Machine-learning estimates, not calculations

{"compound": "InGaZnO4", "space_group": "P2/m", "system": "single P atom replacing O immediately neighbouring substitutional Al on the In site, an ordered alloy", "method": "ML-predicted HSE06", "remark": "shallow levels aren't counted", "position of the +5/+3 level above the VBM [eV]": 1.14}
{"compound": "litharge-type SnO", "system": "nearest-neighbour pair of a single Sc atom replacing Sn and Y at a site normally held by Sn", "method": "ML-HSE06", "remark": "shallow levels aren't counted", "transition level above valence band (+2/0) [eV]": 0.06}
{"compound": "silicon", "system": "nearest-neighbour pair of an interstitial H atom and an interstitial Cr atom", "method": "surrogate HSE06", "remark": "shallow levels aren't counted", "E(+1/0) − E_VBM [eV]": 0.24}
{"compound": "monoclinic ZrO2", "space_group": "P21/c", "system": "Si_Zr substitution next to a K_i interstitial", "method": "ML-HSE06", "remark": "shallow levels aren't counted", "ε(+1/0) − E_V [eV]": 4.6}
{"compound": "monoclinic HfO2", "system": "Ag_Hf-C_i pair", "method": "surrogate HSE06", "remark": "shallow levels aren't counted", "+2/+1 ionization level above the VBM [eV]": 1}
{"compound": "cubic Y2O3", "space_group": "Ia-3", "system": "nearest-neighbor pair of interstitial O and C at an O site", "method": "ML-estimated HSE06", "remark": "shallow levels aren't counted", "ε(-1/-2) referenced to the valence band edge [eV]": 4.23}
{"compound": "A-type La2O3", "system": "Al replacing a La atom next to Fe substituting for La", "method": "ML-estimated HSE06", "remark": "shallow levels aren't counted", "+1/0 level relative to the VBM [eV]": 1.01}
{"compound": "low quartz (SiO2)", "system": "antimony replacing silicon complexed with the vanadium interstitial", "method": "estimated HSE06", "remark": "shallow levels aren't counted", "acceptor ionization energy (0/−) [eV]": 6.52}
{"compound": "β-Si3N4", "system": "Si on N's site next to Y on Si's site", "method": "surrogate HSE06", "remark": "shallow levels aren't counted", "+2/+1 thermodynamic level (from VBM) [eV]": 1.73}
{"compound": "cubic CaF2", "system": "Ta on the Ca sublattice paired with Zr at a site normally held by Ca at nearest-neighbour distance", "method": "estimated HSE06", "remark": "shallow levels aren't counted", "(+3/+2) level measured from the valence band maximum [eV]": 6.14}
{"compound": "wurtzite AlN", "system": "Lu occupying one Al site and S on the N sublattice on neighbouring sites", "method": "ML-predicted HSE06", "remark": "shallow levels aren't counted", "(+1/0) level measured from the valence band maximum [eV]": 5}
{"compound": "bulk 2H-WSe2", "system": "Al substituting for W in the first coordination shell of P on the Se sublattice", "method": "ML-predicted HSE06", "remark": "shallow levels aren't counted", "-1/-2 level, VBM-referenced [eV]": 0.79}
{"compound": "α-Al2O3", "system": "nearest-neighbor pair of selenium at an oxygen site and substitutional arsenic on the oxygen sublattice", "method": "ML-predicted HSE06", "remark": "shallow levels aren't counted", "(+3/+2) level measured from the valence band maximum [eV]": 1.68}
{"compound": "ZB InP", "system": "As at a site normally held by In and B at a site normally held by In on neighbouring sites", "method": "estimated HSE06", "remark": "shallow levels aren't counted", "(+1/0) level measured from the valence band maximum [eV]": 0.85}
{"compound": "B3 AlAs", "system": "nearest-neighbor pair of an extra, interstitial H atom and interstitial Cu", "method": "ML-predicted HSE06", "remark": "shallow levels aren't counted", "thermodynamic +2/0 level above the valence band [eV]": 0.5}
{"compound": "rhombohedral LaAlO3", "system": "Br_O-Zn_La pair", "method": "ML-HSE06", "remark": "shallow levels aren't counted", "transition level above valence band (+4/+2) [eV]": 0.3}
{"compound": "bulk hexagonal BN", "system": "one Li atom in an interstitial position adjacent to Cd occupying one B site", "method": "ML-HSE06", "remark": "shallow levels aren't counted", "0/-2 charge-state transition energy above the VBM [eV]": 5.54}
{"compound": "Si2N2O", "space_group": "Cmc21", "system": "complex of the K_i defect and Sc on the Si sublattice at nearest-neighbour separation", "method": "ML-predicted HSE06", "remark": "shallow levels aren't counted", "+1/0 level, VBM-referenced [eV]": 0.43}
{"compound": "bixbyite In2O3", "system": "Ca_In-Ca_In pair", "method": "surrogate HSE06", "remark": "shallow levels aren't counted", "ε(0/-1) referenced to the valence band edge [eV]": 1.18}
{"compound": "α-quartz GeO2", "space_group": "P3121", "system": "nearest-neighbor pair of a Co_i interstitial and Ba at a Ge site", "method": "ML-estimated HSE06", "remark": "shallow levels aren't counted", "+1/0 thermodynamic level (from VBM) [eV]": 1.88}
{"compound": "4H-SiC", "system": "vanadium atom occupying a silicon lattice site complexed with a potassium atom occupying a carbon lattice site", "method": "ML-HSE06 hybrid DFT", "remark": "shallow levels aren't counted", "(-/2-) charge transition level above the VBM [eV]": 2.02}
{"compound": "wurtzite ZnO", "space_group": "P63mc", "system": "interstitial C next to Li on the Zn sublattice", "method": "surrogate HSE06", "remark": "shallow levels aren't counted", "E(0/-1) − E_VBM [eV]": 2.49}
{"compound": "C", "space_group": "Fd-3m", "system": "P on C's site next to interstitial Li", "method": "ML-HSE06", "remark": "shallow levels aren't counted", "transition level above valence band (+2/0) [eV]": 2.85}
{"compound": "molybdenite (MoS2)", "space_group": "P63/mmc", "system": "Re at a site normally held by Mo directly beside the Na interstitial", "method": "ML-predicted HSE06", "remark": "shallow levels aren't counted", "transition level above valence band (+2/+1) [eV]": 0.58}
{"compound": "wurtzite GaN", "system": "nearest-neighbour configuration of a single Mo atom replacing Ga and the N monovacancy", "method": "ML-predicted HSE06", "remark": "shallow levels aren't counted", "+1/0 charge-state transition energy above the VBM [eV]": 2.21}
{"compound": "monoclinic Ga2O3", "system": "single Mg atom replacing Ga in the first coordination shell of Si on the O sublattice", "method": "estimated HSE06", "remark": "shallow levels aren't counted", "location of ε(+1/0) above the valence band edge [eV]": 3.14}
{"compound": "zinc-blende BAs", "system": "B vacancy paired with Ga occupying one B site at nearest-neighbour distance", "method": "ML-estimated HSE06", "remark": "shallow levels aren't counted", "0/-1 ionization level above the VBM [eV]": 0.65}
{"compound": "Hf0.5Zr0.5O2 in hafnia's polar orthorhombic form, with Hf and Zr in alternate (001) planes", "system": "nearest-neighbor pair of a Mn atom at an interstitial site and interstitial Mn", "method": "surrogate HSE06", "remark": "shallow levels aren't counted", "position of the 0/-1 level above the VBM [eV]": 4.47}
{"compound": "SiGe, ordered as zinc blende (the real alloy is random)", "system": "Al on the Si sublattice and a single Fe interstitial side by side", "method": "ML-predicted HSE06", "remark": "shallow levels aren't counted", "ε(+1/0) above the valence band maximum [eV]": 0.02}
{"compound": "zinc-blende GaAs", "space_group": "F-43m", "system": "nearest-neighbor pair of Cl replacing an As atom and Ba at a Ga site", "method": "estimated HSE06", "remark": "shallow levels aren't counted", "ε(+1/-1) − E_V [eV]": 1.22}
{"compound": "bulk 2H-WS2", "system": "Cu-on-W substitution and Ti on the W sublattice on neighbouring sites", "method": "surrogate HSE06", "remark": "shallow levels aren't counted", "0/-1 level, VBM-referenced [eV]": 0.02}